# Estimates from a network trained on simulations

ML-DFT-r2SCAN gives BaCuNiSb5 (C2) a ħω_p of 3.48 eV.
ML-r²SCAN+rVV10 gives the (11-20) surface of Ca4Gd3Zn2Bi13 (P63/mmc) an E_vac − EF of 3.99 eV.